Estimated by a model fitted to DFT

When Au on C's site next to interstitial N in 4H-SiC (P63mc) is calculated with ML-estimated hybrid DFT (HSE06) (remark: shallow levels aren't counted), the transition level below conduction band (+1/0) is 2.2 eV. When Ti on Si's site next to interstitial Fe in diamond cubic Si (Fd-3m) is calculated with ML-predicted hybrid DFT (HSE06) (remark: shallow levels aren't counted), the transition level below conduction band (+1/0) is 0.36 eV. We ran ML-hybrid DFT (HSE06) on the Fe–Cr complex (Fe_i–Cr_i) in alpha-quartz SiO2 (remark: shallow levels aren't counted) and found that its transition level below conduction band (+1/0) is 3.03 eV. We ran ML-estimated hybrid DFT (HSE06) on the C–Nb complex (C_i–Nb_Al) in α-Al2O3 (R-3c) (remark: shallow levels aren't counted) and found that its transition level below conduction band (+1/0) is 3.97 eV. When the Si–Ni complex (SiHf–NiHf) in o-HfO2 (Pca21) is calculated with ML-hybrid DFT (HSE06) (remark: shallow levels aren't counted), the transition level below conduction band (0/-2) is 4.33 eV. When the W–Cl complex (WGa–ClO) in β-Ga2O3 is calculated with estimated hybrid DFT (HSE06) (remark: shallow levels aren't counted), the transition level below conduction band (+3/+2) is 2.24 eV. We ran estimated hybrid DFT (HSE06) on interstitial F next to interstitial vanadium (V, which isn't a vacancy) in monoclinic ZrO2 (P21/c) (remark: shallow levels aren't counted) and found that its transition level below conduction band (+2/+1) is 2.66 eV. We ran ML-estimated hybrid DFT (HSE06) on the O–B complex (O_i–B_Ga) in GaN (remark: shallow levels aren't counted) and found that its transition level below conduction band (+2/+1) is 3.03 eV. When Nb on Si's site next to P on Zr's site in ZrSiO4 (I41/amd) is calculated with surrogate hybrid DFT (HSE06) (remark: shallow levels aren't counted), the transition level below conduction band (-1/-2) is 1.24 eV. We ran estimated hybrid DFT (HSE06) on Sb on Y's site next to interstitial Li in cubic Y2O3 (Ia-3) (remark: shallow levels aren't counted) and found that its transition level below conduction band (-1/-2) is 0.41 eV. When the Sc–Be complex (ScAl–BeAl) in AlN is calculated with ML-hybrid DFT (HSE06) (remark: shallow levels aren't counted), the transition level below conduction band (0/-1) is 4.56 eV. We ran ML-predicted hybrid DFT (HSE06) on the Sr–Hf complex (SrGe–HfGe) in alpha-quartz GeO2 (remark: shallow levels aren't counted) and found that its transition level below conduction band (-1/-2) is 2.5 eV. We ran ML-hybrid DFT (HSE06) on the C–Cl complex (C_i–Cl_Se) in 2H-WSe2 (remark: shallow levels aren't counted) and found that its transition level below conduction band (0/-1) is 0.3 eV. When the Ta–Sn complex (TaCe–SnCe) in cubic CeO2 is calculated with ML-predicted hybrid DFT (HSE06) (remark: shallow levels aren't counted), the transition level below conduction band (+1/0) is 0.33 eV.